Surrogate-model predictions for real and hypothetical materials

With ML-r2SCAN, we obtain for V10Ge7Ru6Pt16 (space group Imma) (remark: without LO-TO splitting) a highest Γ-point phonon frequency of 297 1/cm. With ML-r2SCAN, we obtain for Sr2CuCdScTe4 (space group P3m1) (temperature: 300) an isotropic average of the lattice thermal conductivity tensor at 300 K without isotopic disorder (phonon Boltzmann equation, r2SCAN meta-GGA) of 1.47 W/m·K. With ML-HSE06 + spin-orbit coupling, we obtain for AlSb/In0.6875Al0.3125As on InP(001) (remark: this method failed a lab check) a barrier height for holes going from the first layer to the second layer of 0.59 eV. With ML-r2SCAN, we obtain for Ta2Ru3 (space group I4/mmm) a free-carrier plasma frequency of 3.43 eV. With ML-r2SCAN and r2SCAN+rVV10, we obtain for BiSI (space group Pnma) a static dielectric constant κ of 37.7. Calculations on the junction between Y0.5Bi0.5ScO3 and SrSn0.25Ti0.75O3 (substrate: NaTaO3(001)) with an ML model of a dielectric-dependent hybrid + spin-orbit coupling (remark: this method failed a lab check) yield a barrier height for electrons going from the first layer to the second layer of -1.43 eV. With ML-r2SCAN+rVV10, we obtain for a tetragonal HfSiS(001)/orthorhombic MgGeN2(100) stack (remark: this method failed a lab check) a separation work of 0.73 J m⁻². With ML-RPBE, we obtain for the (010) surface of C18H13N5 (space group P-1) a RPBE-calculated adsorption energy E_ads for CO of -0.02 eV. Calculations on amorphous SiO2/HfO2 with a mixed-oxide dipole layer (75% Ca, 25% Nd) with ML-r2SCAN (remark: a learned potential made the glass; this method failed a lab check; the HfO2 is largely crystalline) yield a gate threshold voltage shift of -0.815 V. Calculations on Ge and Al on each other's sites in Ti4GeAl7 (space group P-1) (charge: 0) with ML-r2SCAN yield an E_f (close antisite pair) of 0.19 eV. With ML-r2SCAN, we obtain for Ti4GaAl5 (space group P4/m) a bulk elastic modulus of 119 GPa. With ML-r2SCAN, we obtain for ZnGe2P2 (space group P42mc) an ε∞ of 12.7. With ML-r2SCAN+rVV10, we obtain for Pt(001) on top of Mg-terminated MgB2(0001) (aluminium diboride structure) (remark: this method failed a lab check) an ideal work of separation (W_sep) of 4.75 J m⁻². Calculations on non-crystalline GeSiS (atomic ratio Ge:Si:S = 5:73:22) with ML-r2SCAN with HSE06's shift (remark: a learned potential made the glass; this method failed a lab check) yield a predicted Tauc gap of 1.44 eV. With ML-r2SCAN+rVV10 on a learned potential's paths, we obtain for indium vacancy migration in InAlSb2 (space group Pna21) (ion charge: 3, path: the easiest) a migration barrier Em of 1.23 eV. Calculations on Na2YTiAs3 (space group Pnma) with ML-r2SCAN yield a bulk elastic modulus of 44.4 GPa.